{"compound": "SiAlSrOx glass (Si:Al:Sr = 67:23:10)", "method": "an ML model of a learned potential", "volumetric mass density [g/cc]": 2.5}